Q: What does ML-r²SCAN give for the (010) facet of NbInZn₂O₆ (space group P2₁/c, no. 14) (from the bulk band edges)?
A: The electron affinity (EA) is 3.90 eV.

Task: estimate the ML-r2SCAN+rVV10 result for Hf₁₂H₂₀CuN₁₂Ag₂O₁₈ (space group P1̄, no. 2).
Answer: predicted derivative of the smallest direct gap with respect to ln V 0.84 eV

Q: What does ML-r2SCAN+rVV10 give for the CoAl(110)–TaN(110) (rock salt structure) interface (remark: this method failed a lab check)?
A: The work of adhesion (capped at twice the metal surface energy) is 3.77 J m-2.

Task: estimate the ML-r2SCAN+rVV10 result for C₃H₅RbN₂O₅ (space group Pnnm, no. 58).
Answer: electron effective mass m_e* along the c direction 4.1 mₑ